Approximate values: calculated results with some random noise added.

In this work, the valence-band edge of the first layer above that of the second layer for NaTaO3/K0.5Na0.5NbO3 on NaTaO3(001) at the approximate dielectric-dependent hybrid+SOC level is -0.33 eV.
The predicted valence-band edge of the first layer above that of the second layer for the junction between GaP0.625As0.375 and Mg0.5Cd0.5S, strained to GaAs (110), using approximate HSE06+SOC, is 1.78 eV.
With the approximate HSE06+SOC functional, the valence-band edge of the first layer above that of the second layer for In0.25Al0.75P/AlP0.6875Sb0.3125 on GaAs(001) works out to -0.74 eV.
[approximate HSE06+SOC] The valence-band edge of the first layer above that of the second layer for In0.125Al0.25Ga0.625Sb/InAs0.75Sb0.25 on GaSb(001) is 0.1 eV.
The approximate HSE06+SOC prediction for the valence-band edge of the first layer above that of the second layer of the junction between MgSe0.3125S0.6875 and Cd0.8125Hg0.1875S, strained to ZnSe (110) is -0.9 eV.
Property: valence-band edge of the first layer above that of the second layer; system: the junction between InAs and In0.625Al0.375As0.625Sb0.375, strained to GaSb (001); approximate HSE06+SOC value: -0.07 eV.
Next is the junction between Bi0.5La0.5InO3 and PbHfO3, strained to PbHfO3 (001), where approximate dielectric-dependent hybrid+SOC puts the valence-band edge of the first layer above that of the second layer at about -0.20 eV.
The valence-band edge of the first layer above that of the second layer for InAs/AlAs0.375Sb0.625 on InAs(001), according to approximate HSE06+SOC, is about 0.0 eV.
The approximate HSE06+SOC prediction for the valence-band edge of the first layer above that of the second layer of the junction between Cd0.4375Mg0.5625S0.125Se0.875 and Zn0.625Hg0.375Se, strained to InP (001) is -0.5 eV.
Entry for the junction between Al0.3125In0.6875Sb and InSb, strained to InSb (001): approximate HSE06+SOC valence-band edge of the first layer above that of the second layer = about 0.0 eV.
With the approximate HSE06+SOC functional, the valence-band edge of the first layer above that of the second layer for the junction between MgTe0.375Se0.625 and Mg0.6875Cd0.3125Se, strained to ZnTe (001) works out to 0.39 eV.
According to approximate HSE06+SOC, the valence-band edge of the first layer above that of the second layer for the junction between Cd0.8125Hg0.1875S and MgSe0.75S0.25, strained to InP (001) equals about 0.34 eV.
For β-Al1.5Ga0.5O3/β-Al0.75Ga1.25O3 on β-Al0.25Ga1.75O3(010) (remark: this method failed a lab check: barrier for holes), approximate dielectric-dependent hybrid+SOC gives the valence-band edge of the first layer above that of the second layer as -0.2 eV.
Applied to the junction between In0.1875Ga0.8125As0.8125Sb0.1875 and GaSb0.375As0.625, strained to AlP0.4375Sb0.5625 (001), approximate HSE06+SOC gives the valence-band edge of the first layer above that of the second layer as 0.03 eV.
Note that the approximate HSE06+SOC valence-band edge of the first layer above that of the second layer for the junction between Zn0.5Hg0.5Te and Al0.5625In0.4375Sb, strained to Hg0.5Zn0.5Te (110) is -0.20 eV.
At the approximate dielectric-dependent hybrid+SOC level, the valence-band edge of the first layer above that of the second layer for the junction between Sr0.5Pb0.5Hf0.25Ti0.75O3 and LaScO3, strained to Sr0.5Pb0.5Hf0.25Ti0.75O3 (001) is about 0.8 eV.
The table lists the approximate HSE06+SOC valence-band edge of the first layer above that of the second layer for the junction between In0.125Al0.4375Ga0.4375Sb and GaSb, strained to GaSb (001) as 0.37 eV.
